ML-r2SCAN predicts that a (100)-oriented surface of HfSi2SnGe2N8 (#5) has a VBM depth below vacuum of 5.93 eV. ML-r2SCAN gives PtHoSbO6 (#163) an E_f of -1.98 eV atom⁻¹. ML-r²SCAN+rVV10 gives amorphous Ba62Ta38 oxide (remark: a learned potential made the glass) a mass density (ρ) of 6.30 g/cm3. ML-HSE06 + spin-orbit coupling gives an InAs1−xSbx (x = 0.0625)/ZnxMg1−xTe (x = 0.375) heterostructure grown on CdTe(001) (remark: this method failed a lab check) a valence band offset ΔE_v (positive if lower in Zn0.375Mg0.625Te) of 0.74 eV.